Surrogate-model predictions for real and hypothetical materials (not simulated directly):

With ML-r2SCAN+rVV10, we obtain for a neutral missing Te atom in Sn$_2$SbTe$_3$ (P$\bar{3}$m1, No. 164) (Te-rich growth conditions) a ΔE$_f$ of 1.34 eV.
With ML-DFT-HSE06, we obtain for Am$_4$Bi$_4$IrO$_{17}$ (Fmm2, No. 42) a predicted band-gap energy of 0.08 eV.